Estimates from a network trained on simulations for real and hypothetical materials (not simulated directly).

At the ML-HSE06 hybrid DFT level, monoclinic BaGa2Si2O8 in P21/c, no. 14 shows a total magnetic moment per atom of 0.000 Bohr magnetons per atom.